A F dopant on an O site in Ag₁₀O₁₃Si₄ [P1̄] was studied in ML-DD-RSH-CAM (remark: further charges may be stable), where its trap level E_t − E_v (0/-1) equals 2.63 eV.